ML-r2SCAN+rVV10 predicts that Pm-3m Pd3Sn(110) on an Aem2 Bi2TeO5(100) substrate (remark: this method failed a lab check) has a work of separation W_sep of 1.1 J/m2.
ML-r2SCAN+rVV10 predicts that amorphous Al20.1Ta11.3Ca10.5O36.6N21.5 (remark: a learned potential made the glass) has a formation energy per atom of -2.5 eV/atom.
ML-HSE06 predicts that antisite nitrogen on the silicon sublattice (NSi) in GdNbCd2Si3N8 [P3] (remark: further charges may be stable) has a (0/+1) thermodynamic transition level above the valence band edge of 1.7 eV.
ML-HSE06+SOC predicts that the interface of InxAl1−xP (x = 0.625) with InxAl1−xAs (x = 0.875), coherently strained to (001)-oriented GaP (remark: this method failed a lab check) has a conduction-band offset (second layer minus the first layer) of -0.5 eV.
ML-r2SCAN+rVV10 with HSE06 band edges gives I41md NbAs(001) on top of P-3m1 CaI2(0001) (remark: this method failed a lab check) a barrier height ΦBn of 0.8 eV.
ML-r2SCAN+rVV10 gives the (101) facet of Cs2SmGdSe2S2 [P21] (remark: 4f levels left out) an ionization potential (IP) of 4.4 eV.
ML-r2SCAN predicts that copper containing dissolved gold at 550 kelvin has a free energy change per solute atom on segregation from the bulk to grain boundaries of -0.3 eV.
ML-r2SCAN+rVV10 with HSE06 band edges predicts that P63/mmc Hf2S(10-10) on top of I-42m Cu2HgGeS4(110) (remark: this method failed a lab check) has a barrier height ΦBn of 0.3 eV.
an ML model of a dielectric-dependent hybrid+SOC gives β-Al1.25In0.5Ga0.25O3/β-AlIn0.5Ga0.5O3 on β-Al1.5Ga0.5O3(010) (remark: this method failed a lab check) a valence-band offset (first layer minus the second layer) of -0.1 eV.
an ML model of a dielectric-dependent hybrid+SOC predicts that β-Al1.25In0.5Ga0.25O3/β-Al1.25In0.25Ga0.5O3 on β-Ga2O3(010) (remark: this method failed a lab check) has a valence-band offset (first layer minus the second layer) of 0.0 eV.
ML-r2SCAN predicts that the (211) facet of Zr4Sc5ZnPd9 [I4/mcm] has a workfunction of 3.5 eV.
ML-r2SCAN+rVV10 predicts that the (20-21) facet of Ni3Pb2Sb [P63/mmc] has a specific surface energy of 1.0 J/m2.
ML-HSE06 on a learned potential's paths predicts that Al migration by the vacancy mechanism in Ga7AlAs8 [F-43m] (charge: 2, path: the easiest) has an activation energy for migration of 2.3 eV.
ML-r2SCAN with HSE06's shift predicts that amorphous Ge50Nb4Se46 (remark: a learned potential made the glass; this method failed a lab check) has a predicted Tauc-plot optical bandgap of 0.8 eV.
ML-r2SCAN predicts that La2Hf4Mg3N3 [R3m] has a room-temperature resistivity of 47 uOhm cm.
ML-r2SCAN with HSE06 band edges gives N vacancy in C15H14InNOS [P-1] (in the growth that favours it most) (remark: further charges may be stable) a defect formation energy at mid-gap of 1.4 eV.